| Formula | Space group | System | Functional | Result |
|---|---|---|---|---|
| Rb3Na2SnAs3 | Cmce | - | ML-r2SCAN+rVV10 | formation energy with spin-orbit coupling -0.62 eV/atom |
| ordered MgSn0.5Si0.5P2 | I-4 | - | ML-r2SCAN with spin–orbit coupling | conduction spin splitting 0.1 meV |
| PdPtP | P21/m | - | ML-r2SCAN meta-GGA | elastic constant (C44) 41.5 GPa |
| NiGeF6 | P-31c | at 300 K | ML-r2SCAN+U | lattice thermal diffusivity 2.83 mm²/s |